Estimated by a model fitted to DFT

| Compound | Theory | Remark | Work of separation [J/m²] |
|---|---|---|---|
| Mo$_{3}$Al$_{2}$C(100) (P4$_{1}$32) on BaHI(001) (P4/nmm) | surrogate r2SCAN+rVV10 | this method failed a lab check: work of separation | 0.6 |
| Nb$_{5}$Se$_{4}$(100) (I4/m) on Ca$_{3}$PN(100) (Pm$\bar{3}$m) | surrogate r2SCAN+rVV10 | this method failed a lab check: work of separation | 0.9 |
| Mo(110) (Im$\bar{3}$m) on InGaAs$_{2}$(112) (P$\bar{4}$m2) [zincblende (110)] | surrogate r2SCAN+rVV10 | this method failed a lab check: work of separation | 2.5 |
| PbS(111) (Fm$\bar{3}$m) on SrV$_{2}$O$_{6}$(100) (Pnma) | surrogate r2SCAN+rVV10 | - | 0.3 |
| I4/mcm Pt3Ge(211) on P6/mmm LaGa2(10-11) | surrogate r2SCAN+rVV10 | - | 3 |
| Ni$_{2}$Ge(001) (Pnma) on Pd$_{4}$Se(100) (P$\bar{4}$2$_{1}$c) | surrogate r2SCAN+rVV10 | - | 3.7 |
| TaN(10$\bar{1}$1) (P$\bar{6}$m2) on Tc(0001) (P6$_{3}$/mmc) | surrogate r2SCAN+rVV10 | - | 4.6 |
| W$_{5}$Si$_{3}$(110) (I4/mcm) on Be(0001) (P6$_{3}$/mmc) | surrogate r2SCAN+rVV10 | - | 4 |
| RuAl(100) (Pm$\bar{3}$m) on PaAs$_{2}$(001) (P4/nmm) | surrogate r2SCAN+rVV10 | - | 4.3 |
| Si(110) (Fd$\bar{3}$m) on BiOF(001) (P4/nmm) | surrogate r2SCAN+rVV10 | - | 1 |
| PrPt$_{2}$(100) (Fd$\bar{3}$m) on CdCN$_{2}$(11$\bar{2}$0) (R$\bar{3}$m) | surrogate r2SCAN+rVV10 | this method failed a lab check: work of separation | 1.8 |
| Be(0001) (P6$_{3}$/mmc) on Nb$_{5}$Se$_{4}$(110) (I4/m) | surrogate r2SCAN+rVV10 | - | 1.4 |
| BaF$_{2}$(110) (Fm$\bar{3}$m) on SrN$_{2}$O$_{6}$(110) (Pa$\bar{3}$) | surrogate r2SCAN+rVV10 | - | 0.5 |
| Zr$_{5}$Al$_{3}$C(10$\bar{1}$1) (P6$_{3}$/mcm) on Ta$_{2}$Ni(211) (I4/mcm) | surrogate r2SCAN+rVV10 | - | 4.3 |
| ZrNi$_{3}$(0001) (P6$_{3}$/mmc) on LaRu$_{2}$(111) (Fd$\bar{3}$m) | surrogate r2SCAN+rVV10 | - | 3.4 |
| Al(111) on LiCl(110) (rock salt structure) | surrogate r2SCAN+rVV10 | this method failed a lab check: a work of adhesion's change between two substrates | 0.3 |
| P21/c Ba3P14(010) on R-3m MgCN2(01-12) | surrogate r2SCAN+rVV10 | - | 0.4 |
| P6/mmm SrAg5(10-10) on Fm-3m AgCl(100) | surrogate r2SCAN+rVV10 | this method failed a lab check: work of separation | 1.5 |
| I4/m Ti5Te4(110) on P63/mmc WSe2(0001) | surrogate r2SCAN+rVV10 | this method failed a lab check: work of separation | 0.3 |
| NbP(001) (I4$_{1}$md) on FeSe$_{2}$(010) (Pnnm) | surrogate r2SCAN+rVV10 | this method failed a lab check: work of separation | 2.6 |
| TiGa$_{3}$(112) (I4/mmm) on PtAl(110) (P2$_{1}$3) | surrogate r2SCAN+rVV10 | - | 2.7 |
| RbAu(110) (Pm$\bar{3}$m) on SrTiO$_{3}$(100) (Pm$\bar{3}$m) | surrogate r2SCAN+rVV10 | - | 0.8 |
| GaP(110) (F$\bar{4}$3m) on PbTe(100) (Fm$\bar{3}$m) | surrogate r2SCAN+rVV10 | - | 0.4 |
| NdCd(110) (Pm$\bar{3}$m) on MgF$_{2}$(100) (P4$_{2}$/mnm) | surrogate r2SCAN+rVV10 | this method failed a lab check: work of separation | 0.7 |